Machine-learning estimates, not calculations

Fd-3m LaRu<sub>2</sub>(110)/Cmcm TiSi<sub>2</sub>(021) stack by ML-r2SCAN+rVV10 => work of separation per unit area 4.1 J/m2
P-3m1 Ta<sub>2</sub>C(01-11)/Im-3m Li(111) stack by ML-r2SCAN+rVV10 => work of separation per unit area 2 J/m2
P63/mmc Lu(0001) on Pnma SnSe(100) by ML-r2SCAN+rVV10 (remark: this method failed a lab check: work of separation) => work of separation per unit area 2 J/m2
C2 Ni<sub>5</sub>Ge<sub>3</sub>(100)/Fm-3m PtIn<sub>2</sub>(110) stack by ML-r2SCAN+rVV10 => work of separation per unit area 2.5 J/m2
Cmcm Pd<sub>3</sub>S(001)/P3<sub>2</sub>21 SiO<sub>2</sub>(10-10) stack by ML-r2SCAN+rVV10 (remark: this method failed a lab check: work of separation) => work of separation per unit area 1.6 J/m2
P4/mcc TaTe<sub>4</sub>(110)/I4/mmm TaNi<sub>2</sub>(001) stack by ML-r2SCAN+rVV10 => work of separation per unit area 2.1 J/m2
I4/mmm K<sub>2</sub>HgO<sub>2</sub>(001)/Fm-3m MgSe(100) stack by ML-r2SCAN+rVV10 => work of separation per unit area 0.4 J/m2
Fm-3m CrN(100)/Fm-3m MgO(100) stack by ML-r2SCAN+rVV10 => work of separation per unit area 3.1 J/m2
I-43m Pd<sub>16</sub>S<sub>7</sub>(110)/Pm-3m TiRu(110) stack by ML-r2SCAN+rVV10 => work of separation per unit area 3.9 J/m2
I4/mmm Ba2SnO4(001) on Fm-3m MgO(100) by ML-r2SCAN+rVV10 => work of separation per unit area 0.8 J/m2
CuPd(110) deposited on TiAl-terminated antiperovskite-type Ti<sub>3</sub>AlC(111) by ML-r2SCAN+rVV10 (remark: this method has passed no lab check, and failed one on pairs that react) => interface separation energy 4.4 J/m2
P4mm PbTiO<sub>3</sub>(100)/Cmc2<sub>1</sub> Si<sub>2</sub>N<sub>2</sub>O(100) stack by ML-r2SCAN+rVV10 => work of separation per unit area 1.3 J/m2
P4/nmm SrHCl(001) on Fm-3m TbN(100) by ML-r2SCAN+rVV10 => work of separation per unit area 0.3 J/m2
I-42d ZnSnP<sub>2</sub>(101)/Pnnm RuAs<sub>2</sub>(001) stack by ML-r2SCAN+rVV10 => work of separation per unit area 1.7 J/m2
In(101) deposited on ilmenite-type MgTiO<sub>3</sub>(10−14) by ML-r2SCAN+rVV10 (remark: this method failed a lab check: a work of adhesion's change between two substrates) => interface separation energy 0.5 J/m2